Throughout this document, values are a machine-learned model's estimates of what the named functional would produce, not calculations or measurements. Some random noise has been added.

This section concerns the Al–vacancy complex ($\mathrm{Al_{i}}$–$\mathrm{Va_{Se}}$) in 2H-tungsten(IV) selenide, whose binding energy of the complex (neutral defects, isolated defects minus complex) in surrogate DFT-HSE06 is 2.2 eV.
Modelling interstitial nitrogen complexed with interstitial scandium in rutile SnO₂ (P4₂/mnm, tetragonal) with surrogate DFT-HSE06, one finds that the binding energy (positive if they attract) (between neutral defects) is 3.40 eV.
The surrogate DFT-HSE06 result for the E_b (neutral defects, > 0 is attractive) of a complex of chlorine on the oxygen site and zirconium on the tin site (Cl_O–Zr_Sn) in cassiterite (O2Sn) is 0.7 eV.
Here the binding energy (positive if they attract) (between neutral defects) for Be on Sc's site next to Na on Sc's site in cubic Sc2O3 (Ia-3) is given by surrogate DFT-HSE06 as -0.02 eV.
For the binding energy (positive if they attract) (between neutral defects) for vanadium on Al's site next to interstitial Al in α-Al2O3 (R-3c), the surrogate DFT-HSE06 value is 2.53 eV.
The value we adopt for the surrogate DFT-HSE06 binding energy (isolated defects minus complex) for neutral defects of the Ni_i–Co_i complex in tetragonal germanium dioxide is 0.34 eV.
